Calculated results with some random noise added

Crystal  Space group  System  Theory  Remark  Result
α-Al2O3  R-3c  Ge on Al's site next to Ti on Al's site  approximate HSE06 hybrid DFT  -  binding energy (positive if they attract) (Ge_Al(-1) + Ti_Al(-1) → Ge_Al–Ti_Al(-2)) -0.18 eV
wurtzite AlN  P63mc  Ge on Al's site next to Si on Al's site  approximate HSE06 hybrid DFT  -  binding energy (positive if they attract) (Ge_Al(-1) + Si_Al(-1) → Ge_Al–Si_Al(-2)) 1.18 eV
IGZO  P2/m, monoclinic  nitrogen–fluorine complex (N_{O}–F_{i}), ordered alloy  approximate HSE06 hybrid DFT  N_O–F_i(+1) can rearrange into a lower defect; the host may rearrange around N_O–F_i(+1); N_O–F_i(0) can rearrange into a lower defect; the host may rearrange around N_O–F_i(0); N_O–F_i can rearrange into a lower defect  transition level above valence band (+1/0) 1.75 eV
zinc-blende InP  F-43m  P vacancy  approximate HSE06 hybrid DFT  -  transition level above valence band (+3/+1) 0.53 eV
gallium nitride  P6_3mc, hexagonal  Ru_{i} diffusion, wurtzite, q = +2  approximate r2SCAN meta-GGA  At the highest saddle the closed shell isn't the lowest electronic state; If the spin changes on the way, to 2 unpaired electrons, the barrier in r2SCAN could be as low as 2.25 eV; If the spin changes on the way, to 2 unpaired electrons, the barrier in HSE06 could be as low as 2.46 eV  migration barrier (within the (0 0 1) plane) 2.3 eV
diamond (carbon)  -  sulfur–carbon complex (S_{C}–C_{i})  approximate HSE06 hybrid DFT  the host may rearrange around S_C–C_i(0); the host may rearrange around S_C–C_i(-1)  transition level below conduction band (0/-1) 0.8 eV
4H-silicon carbide  -  beryllium–titanium complex (BeSi–TiSi)  approximate HSE06 hybrid DFT  -  binding energy (positive if they attract) (between neutral defects) -0.06 eV
ordered Hf0.5Zr0.5O2  Pc, monoclinic  lanthanum–magnesium complex (LaZr–MgHf), ordered alloy  approximate HSE06 hybrid DFT  the host may rearrange around La_Zr–Mg_Hf(+2); the host may rearrange around La_Zr–Mg_Hf(+1)  transition level below conduction band (+2/+1) 5.21 eV